Machine-learning estimates, not calculations

We ran estimated HSE06 on the 1NN complex of Al at an interstitial site with a single C atom replacing O in θ-Al2O3 and found that its binding energy (positive if they attract) (C_O(+2) + Al_i(+3) → C_O–Al_i(+5)) is -1.53 eV.